Surrogate-model predictions

At the estimated HSE06 level, interstitial Si carrying total charge +1 in zinc-blende BAs shows a diffusion barrier of 1.56 eV.

At the ML-r2SCAN level, S migration by the interstitial mechanism in Si2N2O (Cmc21) (orthorhombic, charge +2) shows a hopping barrier for long-range diffusion of 0.95 eV.

According to ML-predicted HSE06, the -1 state of interstitially diffusing I in TiO2 (rutile) has a migration barrier of 1.34 eV.

According to ML-estimated r2SCAN, O-site C with an adjacent O vacancy [-2] in In2O3 (bixbyite) has an energy barrier for diffusion (excluding formation) of 2.62 eV.

According to ML-predicted HSE06, the +1 state of diffusing Al interstitials in InGaZnO4 (ordered crystalline) has a kinetic barrier to long-range diffusion of 1.23 eV.

At the estimated HSE06 level, Si(i), q = -2 in HfO2 (polar orthorhombic) shows an activation energy for migration of 0.95 eV.

At the ML-estimated r2SCAN level, the 0 state of Te on the F site paired with a F vacancy in CaF2 (fluorite-type) shows an activation energy for migration of 2.3 eV.

According to estimated HSE06, interstitial Ru in the +4 charge state in LiTaO3 (R3c) (rhombohedral) has a migration barrier of 2.41 eV.

According to surrogate r2SCAN, vacancy-assisted Na on Al sites (with V_Al), q = -5 in Al2O3 (R-3c) (corundum) has a migration enthalpy of 2.49 eV.

At the ML-predicted r2SCAN level, interstitial Mn atoms with charge +2 in SnO (P4/nmm) (tetragonal) shows an energy barrier for diffusion (excluding formation) of 0.65 eV.

At the ML-estimated r2SCAN level, F_int in Ir (fcc) shows a rate-limiting migration barrier of 1.48 eV.

According to surrogate HSE06, Pt_i with charge +2 in wurtzite AlN has a rate-limiting migration barrier of 1.71 eV.